Estimates, from a fitted model

For each compound: ML-estimated cell parameter c [Å]; ML-estimated CTE [10⁻⁶/K]; ML-estimated Young modulus [GPa]; ML-estimated Debye temperature [K]
rhombohedral CrNa₂S₂O [R-3m] = 16.44, 17.9, 57, 317
tetragonal Er₀.₈₅VYb₀.₁₅O₄ [I4₁/amd] = 6.21, 4.2, 141, 418
rhombohedral RbTm₀.₉₄Gd₀.₀₆S₂ [R-3m] = 26.30, 14.9, 72, 264
hexagonal Rb₂GeCl₆ [P6₃mc] = 8.09, 38.6, 16.9, 167
tetragonal Pd₅InO [P4/mmm] = 6.94, 12.6, 146, 274
CaVAs [I41md] = 9.63, 13.8, 100, 313
tetragonal Mn₂.₆₆Rh₅B₀.₈Ni₁.₂ [P4/mbm] = 3.777, 11.4, 225, 366
Sr4Fe2S4I5 [I4/m] = 8.60, 19.0, 38.6, 189
tetragonal Sr₃.₈₈Ba₀.₁₂Ti₃O₁₀ [I4/mmm] = 20.96, 11.3, 222, 519
rhombohedral PrNaS₂ [R-3m] = 21.33, 17.5, 68, 293
rhombohedral Ba₀.₈₉Sr₂.₁₁V₂O₈ [R-3m] = 20.28, 14.3, 95, 365
Y9Ta5O5 [P4/n] = 5.61, 9.1, 133, 272
tetragonal Al₄Ti₂Zr [I4/mmm] = 7.18, 11.2, 188, 513
tetragonal InPt₅Se [P4/mmm] = 8.04, 11.0, 143, 216
tetragonal Zn₀.₂₆Fe₀.₇₄Cu₂GeO₄ [I-42m] = 10.35, 7.3, 92, 359
hexagonal SnFeNi [P6₃/mmc] = 5.50, 13.7, 134, 295
hexagonal LuGePd [P6₃mc] = 4.785, 13.0, 142, 264
rhombohedral FePS₂.₃Se₀.₇ [R-3] = 13.98, 13.0, 47.5, 241
hexagonal PdCo₃ [P6₃/mmc] = 4.984, 13.8, 197, 394
ErB2Au2 [I4/mmm] = 9.13, 10.9, 145, 265
trigonal Na₃LuP₂O₈ [P-3m1] = 7.04, 14.6, 95, 452
rhombohedral C₆H₄F₅Mo₂S₄ [R-3] = 12.50, 26.9, 17.0, 205
hexagonal Au₂Nb₃SeS₆ [P-62m] = 9.80, 10.9, 83, 235
rhombohedral Nd₂TeI₂ [R-3m] = 25.60, 20.2, 30.0, 140
rhombohedral Y₂PbTe₂S₂ [R-3m] = 28.36, 12.6, 63, 206
tetragonal B₅F₂₁Pr₂ [P4₁2₁2] = 9.60, 17.2, 41.8, 309
hexagonal Cu₀.₉₈Ag₀.₀₂Br [P6₃mc] = 6.65, 14.6, 29.5, 162
KMnTlF6 [P321] = 7.18, 23.3, 32.3, 210
rhombohedral Hg₂AsBr [R-3m] = 15.31, 30.5, 28.4, 123
rhombohedral LaH₃Si₃O₆ [R3m] = 12.55, 11.2, 58, 376
tetragonal Sm₀.₇₈Si₂Cd₂.₂₂ [P4/mbm] = 6.79, 14.6, 105, 301
rhombohedral PI₃O₂₄ [R3m] = 13.58, 29.9, 21.9, 210